a-Ge8Sb13Se79 (at.%) by an ML model of a learned potential => mass per unit volume 4.48 g cm⁻³
a-Ge26Se63S11 (at.%) by an ML model of a learned potential => mass per unit volume 3.67 g cm⁻³
a-(Al2O3)0.481(SiO2)0.37(TiO2)0.148 by an ML model of a learned potential => mass per unit volume 2.79 g cm⁻³
a-Si<sub>0.94</sub>Sc<sub>0.06</sub>O<sub>x</sub>N<sub>y</sub> (N/(N+O) = 0.12) by an ML model of a learned potential => mass per unit volume 2.39 g cm⁻³
a-Sb20Te10Se48S22 (at.%) by an ML model of a learned potential => mass per unit volume 4.54 g cm⁻³
a-(La2O3)0.258(SiO2)0.377(MgO)0.365 by an ML model of a learned potential => mass per unit volume 4.57 g cm⁻³
a-(SiO2)0.65(Al2O3)0.21(Ta2O5)0.064(MgO)0.076 by an ML model of a learned potential => mass per unit volume 2.97 g cm⁻³
amorphous Sr62La33Si5 oxide by an ML model of a learned potential => mass per unit volume 4.74 g cm⁻³
a-(SiO2)0.425(Al2O3)0.149(SrO)0.287(TiO2)0.138 by an ML model of a learned potential => mass per unit volume 3.14 g cm⁻³
a-(SiO2)0.566(Ta2O5)0.205(MgO)0.229 by an ML model of a learned potential => mass per unit volume 4.29 g cm⁻³
amorphous Sb12As6S82 by an ML model of a learned potential => mass per unit volume 2.75 g cm⁻³
a-Ge35Se65 (at.%) by an ML model of a learned potential => mass per unit volume 4.05 g cm⁻³
a-Ge14Te36Se50 (at.%) by an ML model of a learned potential => mass per unit volume 4.69 g cm⁻³
a-Ga18Ge21Se57S4 (at.%) by an ML model of a learned potential => mass per unit volume 4.38 g cm⁻³
a-(SiO2)0.907(Y2O3)0.049(Al2O3)0.044 by an ML model of a learned potential => mass per unit volume 2.44 g cm⁻³
amorphous As94Ta6 oxide by an ML model of a learned potential => mass per unit volume 3.81 g cm⁻³